Estimates, from a fitted model

For each compound: ML-estimated thermal conductivity [W/m·K]; ML-estimated bulk modulus [gigapascals]; ML-estimated Debye θ [K]; ML-estimated hardness [GPa]; ML-estimated volume per atom [Å^3]
CuCa2H6O6 | 3.08 59 490 3.77 8.93
Zr0.4MnP0.6Se3 | 3.20 35.4 199 2.31 23.8
Pb7Ni16Te6 | 11.3 82 202 2.83 17.80
Ba0.7La0.001F2.3 | 1.41 49.7 249 1.88 15.22
Mg0.87Zn0.13O | 9.2 159 827 9.1 9.38
Sr(HO)2 | 8.1 31.8 337 2.54 11.96
DyNaSe2 | 2.61 41.5 245 1.69 25.5
EuTlSiS4 | 1.02 31.5 193 1.82 24.8
Dy1.98Co0.02O3 | 6.9 151 389 8.7 14.97
Ge0.81Zn0.19 | 14.8 66 317 4.48 21.0
HfAsSe | 2.63 111 311 4.23 19.76
NiZrAs (No. 216) | 8.3 150 363 6.9 15.28
Ga3Ag3Sb4 | 1.51 58 210 2.60 23.5
ZrAs12Pd4 | 3.33 115 296 6.5 18.78
V0.8Mo7.2Ru11 | 19.5 292 407 6.2 14.23
K3NbSe4 (I-43m) | 0.90 17.3 154 0.84 32.3
Y0.1Zr0.9O1.926 | 2.93 183 550 13.7 11.64
CaLiP (No. 216) | 6.2 51 499 4.61 19.80
MnTeSe3 | 1.20 34.4 195 1.53 25.3
Mn2.5Fe0.5Ge0.51As0.49 | 4.88 92 374 5.7 13.40
VIrAs | 7.7 192 342 7.5 14.79
FeAsSc (No. 14) | 4.38 118 386 7.1 15.83
AlTlS2 | 1.05 33.2 200 1.16 24.1